Estimates, from a fitted model

Columns: ML-estimated Young's modulus [GPa]; ML-estimated thermal conductivity [W/(m K)]; ML-estimated volume modulus [GPa]; ML-estimated formation enthalpy [eV/atom]
Hf0.1Nb0.9B2 is 532 77 288 -0.77
Pb3LuGd3 is 76 3.17 55 -0.70
PtNb2 is 247 10.7 251 -0.42
Li2Zn3P4H4O12 is 54 1.59 38.6 -1.98
Mg3Sb1.425B0.075Bi0.49Te0.01 is 39.8 1.19 43.2 -0.44
Sr2PN3 is 131 3.56 105 -1.22
Ta0.66V0.34C is 505 25.5 319 -0.67
Te2O is 45.9 2.52 27.8 -0.54
InAs3 is 57 1.74 48.8 -0.09
cubic MnCo1.11Fe0.89Ge (Fm-3m) is 231 6.4 188 -0.25
AgEu2N3 is 140 5.7 134 -0.81
Ti0.99Au0.01B1.97 is 573 107 251 -1.09
Fe0.6V0.4Sn2 is 124 7.3 88 -0.06
monoclinic Ta3Na2H27N8 (P21/m) is 32.0 2.09 21.7 -0.30
cubic Cr2Pd (Fd-3m) is 204 17.9 182 0.00
cubic Ti0.63Nb0.37C (Fm-3m) is 498 37.2 263 -0.92
Y10Si17 is 138 13.5 90 -0.70
Mo0.3Ge0.7 is 286 8.6 163 -0.15
CoK is 12.5 22.9 12.5 0.23
Sr0.42Pt4Bi10.84Sn1.16 is 55 6.7 78 -0.25
Sb9Cu is 53 10.1 44.0 0.00
orthorhombic AlOMo (Cmcm) is 273 9.0 196 -1.47
CoTe3 is 119 4.66 77 -0.20
RhC6N6Cl3 is 13.1 2.96 10.6 0.20
Sr(AgO)2 is 70 1.39 77 -1.33
InGdTe is 66 10.3 52 -1.10
W4Fe2Y6Ba3O27 is 154 2.18 142 -3.01
Ta0.8Cr0.2C0.99 is 469 23.3 328 -0.61
Nb0.93Mg2.07 is 106 17.8 74 0.02
InHf4N3 is 269 11.4 214 -1.53
Ag0.7Cs0.3O2 is 39.5 2.15 33.1 -0.37
Tl0.96As0.04 is 17.8 16.8 31.1 0.02